ML-r2SCAN+rVV10 and r2SCAN predicts that arsenic oxytrifluoride (AsOF<sub>3</sub>) in P1 has a largest squared thickness coupling factor of 3.78 %.
ML-r2SCAN predicts that In<sub>2</sub>Sr<sub>3</sub>O<sub>6</sub> in Pmc2<sub>1</sub> has a largest squared thickness coupling factor of 2.04 %.
ML-r2SCAN+rVV10 and r2SCAN gives Se<sub>2</sub>Al in C2 a largest squared thickness coupling factor of 5.24 %.
ML-r2SCAN+rVV10 and r2SCAN gives MoW<sub>3</sub>Se<sub>8</sub> in P-6m2 a largest squared thickness coupling factor of 0.05 %.
ML-r2SCAN+U and PBEsol+U predicts that Sr5W2O10 in Cc has a largest squared thickness coupling factor of 1.24 %.
ML-r2SCAN gives Zn<sub>2</sub>SeS in R3m a largest squared thickness coupling factor of 0.05 %.
ML-r2SCAN+rVV10 and r2SCAN gives ZnSr<sub>4</sub>Se<sub>5</sub> in I4 a largest squared thickness coupling factor of 2.59 %.
ML-r2SCAN predicts that GeOsSe in Pmn2<sub>1</sub> has a largest squared thickness coupling factor of 0.54 %.
ML-r2SCAN+rVV10 and r2SCAN gives ZnNaAs in P-6m2 a largest squared thickness coupling factor of 0.37 %.
ML-r2SCAN gives Ta<sub>2</sub>Ba<sub>6</sub>O<sub>11</sub> in P1 a largest squared thickness coupling factor of 0.09 %.
ML-r2SCAN predicts that Be2Si2AsP3 in C2 has a largest squared thickness coupling factor of 0.24 %.
ML-r2SCAN gives Zn<sub>4</sub>B<sub>6</sub>O<sub>12</sub>S in I-43m a largest squared thickness coupling factor of 0.00 %.